1. Hf4Mg3Sc3In3Hg3 (R3m): ML-r2SCAN DOS at the Fermi level (SOC included) 0.379 per eV per atom
2. ScHfIrPd (F-43m): ML-r2SCAN DOS at the Fermi level (SOC included) 0.583 per eV per atom
3. Rh2GeSb (Pmn2_1): ML-r2SCAN DOS at the Fermi level (SOC included) 0.155 per eV per atom
4. InNbS2 (Pmma): ML-r2SCAN DOS at the Fermi level (SOC included) 0.327 per eV per atom
5. V2Te (C2/m): ML-r2SCAN DOS at the Fermi level (SOC included) 0.484 per eV per atom
6. RbNiUTe3 (Cmcm): ML-r²SCAN+rVV10 DOS at the Fermi level (SOC included) 0.386 per eV per atom
7. Ba3NiSi2 (C2/c): ML-r2SCAN DOS at the Fermi level (SOC included) 0.570 per eV per atom
8. Th4Tl6Ni2Bi4Os (C2/m): ML-r2SCAN DOS at the Fermi level (SOC included) 0.502 per eV per atom